Estimates, from a fitted model

For each compound: ML-estimated melting point [K]; ML-estimated formation enthalpy [eV atom⁻¹]
Na₂NbCSeO₄ | 970 -1.9
Rb₃PCl₆ | 590 -1.6
Cu₂GeAs₂S₆ | 800 -0.30
HoMg2 [P63/mmc] | 1200 -0.11
Mn₆Pt₅Sn | 1700 -0.49
Ti₂Si | 2400 -0.72
TiIr0.63Rh0.27 | 2100 -0.80
TlBiI4 | 650 -0.49
B₄Ru | 2000 -0.22
Lu₂₆In₉Fe₈ | 1300 -0.38
Zr₅HgSn₄ | 1900 -0.64
Ni₂V₃ | 1500 -0.16
BrISr | 940 -2.2
Ba5Mn2GeP6 | 1500 -1.1
B29Li2 | 2000 -0.17
Be3Bi2 | 1100 0.12
F | 78 -0.22
Cs₃TlI₆ | 680 -1.3
K₃NiBr₅ [No. 140] | 780 -1.5
K3LaCl6 | 940 -2.4
Ce₂GeO₅ | 2100 -3.2
RbPbF3 | 890 -2.6
Cd3H2Br8 | 570 -0.9
Zr8Co | 1500 -0.14
NaSr3C4SN7 | 1200 -0.8
Dy₄GaSbSe₉ | 1400 -1.5
Y3B2As5 | 1700 -0.9
H₁₀C₁₈Se₂ | 580 0.12
Dy₂₆Pd₉Ru₈ | 1300 -0.60
ScBr2 | 1100 -1.8
RbHf4CS3N5 | 1700 -1.5
Ag₅₀Nb₃₅Zr₁₅ | 1500 -0.02